All values below are estimates from a machine-learned model of what the named method would give, not calculations or measurements. Some random noise has been added.

For RuAl(110) on ζ-Fe2N-type Mo2C(111) with C at 3.4 atoms per nm² where the two meet (remark: not checked against measurements), the ML-predicted r2SCAN relaxed separation energy per unit area is 3.2 J/m2.
The value we adopt for the ML-predicted r2SCAN+rVV10 work of separation (relaxed, with the impurity staying on whichever surface gives the lower energy) of Nb(110) on N-ended Ta2N(-12-11) (ε-Fe2N structure) with Mn at an areal density of 8.8 nm^-2 trapped beneath the film (remark: this method has passed no lab check, and failed one on pairs that react) is 4.44 J/m2.
System: Pt(001) on orthorhombic perovskite-type NaTaO3(120) with 1.2e15 atoms/cm² of O trapped beneath the film (remark: this method failed a lab check: a work of adhesion's change between two substrates); functional: ML-predicted r2SCAN+rVV10; separation energy per unit area (after relaxation, impurity kept on the side that minimizes the energy): 0.44 J/m2.
The ML-predicted r2SCAN+rVV10 functional places the work of separation (relaxed separated slabs minus the joined interface, per unit area, with the impurity on its preferred side) for the Sn(100)/MoO2(010) (tugarinovite structure) junction incorporating C at a dose of 1.0e15 cm^-2 (remark: this method has passed no lab check, and failed one on pairs that react) at 0.51 J/m2.
In the case of Co(0001) bonded to CeO2(111) (fluorite structure) with 11.8 atoms/nm² of Cl in between (remark: not checked against measurements), the film-substrate work of separation (including relaxation, with the impurity remaining on the surface where it is more stable) from ML-predicted r2SCAN is about 0.4 J/m².
